# Output of a DFT surrogate for known or invented materials (not simulated directly)

When non-crystalline Si-Al-O-N (cation ratio Si:Al = 82:18, N/(N+O) = 0.29) is calculated with ML-r²SCAN (remark: a learned potential made the glass), the form. energy is -2.30 eV/atom.
We ran ML-r²SCAN on amorphous Y71S29 oxynitride with 11% N (remark: a learned potential made the glass) and found that its form. energy is -3.16 eV/atom.